Calculated results with some random noise added

We ran approximate hybrid DFT (HSE06) on the vacancy–Si complex (v_Al–Si_Al) in wurtzite aluminum nitride (P6_3mc, #186) (remark: v_Al can rearrange into a lower defect) and found that its binding energy (positive if they attract) (Si_Al(+1) + v_Al(0) → Si_Al–v_Al(+1)) is 0.49 eV.
When S migration by the interstitial mechanism in GeO2 (P42/mnm) (rutile, charge 0) is calculated with approximate DFT (r2SCAN), the migration barrier (along [0 0 1]) is 0.95 eV.
When the vacancy–N complex (v_O–N_O) in monoclinic zirconia is calculated with approximate hybrid DFT (HSE06), the transition level above valence band (+1/0) is 3.68 eV.
When the Sr–Al complex (Sr_Hf–Al_Hf) in ferroelectric orthorhombic hafnium oxide is calculated with approximate hybrid DFT (HSE06) (remark: the host may rearrange around Al_Hf–Sr_Hf(+3); the host may rearrange around Al_Hf–Sr_Hf(0)), the transition level below conduction band (+3/0) is 5.43 eV.
We ran approximate hybrid DFT (HSE06) on interstitial Cr diffusion in silicon carbide (P6_3mc, #186) (4H, charge state +1, unpaired electrons: 1) (remark: If the spin changes on the way, to 3 unpaired electrons, the barrier in r2SCAN could be as low as 3.01 eV; If the spin changes on the way, to 3 unpaired electrons, the barrier in HSE06 could be as low as 3.01 eV; If the spin changes on the way, to 5 unpaired electrons, the barrier in r2SCAN in the smaller cell could be as low as 3.12 eV) and found that its migration barrier (within the (0 0 1) plane) is 3.29 eV.
We ran approximate hybrid DFT (HSE06) on the vacancy–N complex (v_Mo–N_S) in 2H-molybdenum disulfide (P6_3/mmc, #194) (remark: the host may rearrange around N_S–v_Mo(-2); the host may rearrange around N_S–v_Mo(-3); N_S–v_Mo(-3) may not be converged; N_S–v_Mo can rearrange into a lower defect) and found that its transition level above valence band (-2/-3) is 1.34 eV.
We ran approximate hybrid DFT (HSE06) on the Hf–Ca complex (Hf_Y–Ca_Y) in bixbyite yttrium oxide and found that its transition level below conduction band (0/-1) is 0.14 eV.
When the Zn–In complex (Zn_Ga–In_Ga) in β-gallium oxide is calculated with approximate hybrid DFT (HSE06), the transition level below conduction band (+1/0) is 3.68 eV.